Task: estimate the ML-r2SCAN with HSE06 band edges result for interstitial H in BaAl2O4 (P63) (in the growth that favours it most) (remark: further charges may be stable).
Answer: E_form (E_F at midgap) 1.00 eV

Task: estimate the ML model of the study of a defect (r2SCAN+rVV10, against HSE06's band edges, with one trapped carrier's self-interaction removed) result for a Cr atom occupying an Al lattice site in AlTeI (P21/c) (remark: further charges may be stable).
Answer: defect formation enthalpy at mid-gap E_F under the growth conditions most favourable to the defect 1.25 eV

Task: estimate the ML-r2SCAN with HSE06 band edges result for a F atom occupying an O lattice site in GeO2 (Pbcn) (optimal growth conditions for forming the defect) (remark: further charges may be stable).
Answer: E_form (E_F at midgap) -0.58 eV

Q: What does ML-r2SCAN+rVV10 with HSE06 band edges give for a vacancy on the S sublattice in CaAsS3 (C2/m) (optimal growth conditions for forming the defect) (remark: further charges may be stable)?
A: The E_form (E_F at midgap) is 0.66 eV.

Task: estimate the ML-r2SCAN with HSE06 band edges result for a F atom occupying an O lattice site in LiZn(CO3)(OH) (Pmn21) (optimal growth conditions for forming the defect) (remark: further charges may be stable).
Answer: E_form (E_F at midgap) 1.71 eV

Task: estimate the ML model of the study of a defect (r2SCAN, against HSE06's band edges) result for a C interstitial in lead titanium oxide (Pb3TiO5) (P21) (remark: further charges may be stable).
Answer: defect formation enthalpy at mid-gap E_F under the growth conditions most favourable to the defect 2.76 eV

Q: What does ML-r2SCAN with HSE06 band edges give for a Ca atom occupying a Sc lattice site in lanthanum thulium scandium oxide (LaTmSc2O6) (Pmc21) (optimal growth conditions for forming the defect) (remark: further charges may be stable)?
A: The E_form (E_F at midgap) is -0.32 eV.

Task: estimate the ML model of the study of a defect (r2SCAN, against HSE06's band edges) result for a Mg atom occupying a Ga lattice site in gallium nitride (GaN) (P63mc) (remark: further charges may be stable).
Answer: defect formation enthalpy at mid-gap E_F under the growth conditions most favourable to the defect 0.83 eV

Q: What does ML-r2SCAN+rVV10 with HSE06 band edges give for a Ti atom occupying a Te lattice site in Cu2CdSnTeSe3 (Cm) (optimal growth conditions for forming the defect) (remark: further charges may be stable)?
A: The E_form (E_F at midgap) is 2.92 eV.

Q: What does ML-r2SCAN with HSE06 band edges give for a Mn interstitial in yttrium oxide (Y2O3) (Ia-3) (optimal growth conditions for forming the defect) (remark: further charges may be stable)?
A: The E_form (E_F at midgap) is 1.61 eV.

Task: estimate the ML-r2SCAN with HSE06 band edges result for Sn on Sb's site in ScNiSb (F-43m) (in the growth that favours it most) (remark: further charges may be stable).
Answer: E_form (E_F at midgap) -0.27 eV

Task: estimate the ML-r2SCAN with HSE06 band edges result for a C atom occupying an O lattice site in magnesium vanadium oxide (MgV2O5) (Cmcm) (optimal growth conditions for forming the defect) (remark: further charges may be stable).
Answer: E_form (E_F at midgap) 4.73 eV

Q: What does ML-r2SCAN with HSE06 band edges give for a vacancy on the Au sublattice in Cs2AuBi intermetallic (Cmme) (optimal growth conditions for forming the defect) (remark: further charges may be stable)?
A: The E_form (E_F at midgap) is 0.57 eV.

Q: What does an ML model of the study of a defect (r2SCAN+rVV10, against HSE06's band edges) give for a H interstitial in Ca2Si2Sb3P (C2) (remark: further charges may be stable)?
A: The defect formation enthalpy at mid-gap E_F under the growth conditions most favourable to the defect is 1.20 eV.

Task: estimate the ML model of the study of a defect (r2SCAN+rVV10, against HSE06's band edges) result for a Sr atom occupying a Rb lattice site in rubidium chromium tin telluride (RbCrSnTe3) (P21/m) (remark: further charges may be stable).
Answer: defect formation enthalpy at mid-gap E_F under the growth conditions most favourable to the defect 0.68 eV

Task: estimate the ML-r2SCAN with HSE06 band edges result for an As atom occupying an Al lattice site in aluminum sulfide (Al2S3) (I41/amd) (optimal growth conditions for forming the defect) (remark: further charges may be stable).
Answer: E_form (E_F at midgap) 1.13 eV

Task: estimate the ML-r2SCAN with HSE06 band edges result for Sb on Ge's site in CdGeP2 (I-42d) (in the growth that favours it most) (remark: further charges may be stable).
Answer: E_form (E_F at midgap) 1.10 eV

Task: estimate the ML model of the study of a defect (r2SCAN, against HSE06's band edges) result for an As atom occupying a N lattice site in scandium aluminum nitride (ScAl3N4) (Amm2) (remark: further charges may be stable).
Answer: defect formation enthalpy at mid-gap E_F under the growth conditions most favourable to the defect 2.40 eV

Q: What does ML-r2SCAN with HSE06 band edges give for a N atom occupying a Si lattice site in Cu2MgSiSe3S (Cm) (optimal growth conditions for forming the defect) (remark: further charges may be stable)?
A: The E_form (E_F at midgap) is 4.08 eV.

Q: What does ML-r2SCAN+rVV10 with HSE06 band edges give for a vacancy on the As sublattice in BeCdGe2As4 (I-4) (optimal growth conditions for forming the defect) (remark: further charges may be stable)?
A: The E_form (E_F at midgap) is 1.47 eV.

Q: What does ML-r2SCAN+rVV10 with HSE06 band edges give for a vacancy on the Na sublattice in calcium lanthanum sodium telluride (CaLaNaTe3) (P21/m) (optimal growth conditions for forming the defect) (remark: further charges may be stable)?
A: The E_form (E_F at midgap) is 0.65 eV.

Q: What does ML-r2SCAN with HSE06 band edges give for Cu on Li's site in LiZnAs (F-43m) (in the growth that favours it most) (remark: further charges may be stable)?
A: The E_form (E_F at midgap) is 0.23 eV.

Q: What does an ML model of the study of a defect (r2SCAN+rVV10, against HSE06's band edges, with one trapped carrier's self-interaction removed) give for Sb on Se's site in MgZnSe2 (Pmn21) (remark: further charges may be stable)?
A: The defect formation enthalpy at mid-gap E_F under the growth conditions most favourable to the defect is 1.41 eV.

Task: estimate the ML-r2SCAN+rVV10 with HSE06 band edges result for a P atom occupying a S lattice site in tungsten sulfide (WS2) (R3m) (optimal growth conditions for forming the defect) (remark: further charges may be stable).
Answer: E_form (E_F at midgap) 0.36 eV